Machine-learning estimates, not calculations

| Compound | Theory | Remark | Interfacial work of separation [J/m2] |
|---|---|---|---|
| YZn (100)/Tm (101̄0) | ML-r²SCAN+rVV10 | - | 2.56 |
| BaSiN₂ (010)/InGaSb₂ (100) [zincblende (110)] | ML-r²SCAN+rVV10 | - | 0.43 |
| Al (111)/Li₂CeP₂ (101̄1) | ML-r²SCAN+rVV10 | this method failed a lab check: work of separation | 1.12 |
| TaIr₃ (111)/TiSe₂ (0001) | ML-r²SCAN+rVV10 | - | 1.52 |
| Ni₂Si (100)/YF₃ (101) | ML-r²SCAN+rVV10 | this method failed a lab check: work of separation | 0.61 |
| FeGa₃ (001)/cubic CdSe (100) | ML-r²SCAN+rVV10 | - | 1.79 |
| Cr₂AlC (0001)/SnO₂ (101) | ML-r²SCAN+rVV10 | this method failed a lab check: work of separation | 3.8 |
| Zr₅Si₃ (0001)/Rh (110) | ML-r²SCAN+rVV10 | - | 5.77 |